Machine-learning estimates, not calculations

- HfO2 (space group Pca21), P on the O site beside Mn at a Hf site: ML-HSE06 (remark: shallow levels aren't counted) transition level below conduction band (-2/-3) 2.31 eV
- 2H-MoS2, one C atom in place of a host Mo atom directly beside one O atom in an interstitial position: ML-predicted HSE06 (remark: shallow levels aren't counted) (-1/-2) level measured from the valence band maximum 1.09 eV
- Cu2O (space group Pn-3m), Fe replacing a Cu atom next to Na at a Cu site: ML-estimated HSE06 pair binding energy (Fe_Cu(+1) + Na_Cu(0) → Fe_Cu–Na_Cu(+1)) 0.27 eV
- InGaZnO4 (space group P2/m), Sr replacing an In atom beside Mg in place of one Ga atom, an ordered alloy: surrogate HSE06 energy released by the reaction Mg_Ga(0) + Sr_In(0) → Mg_Ga–Sr_In(0) 0.3 eV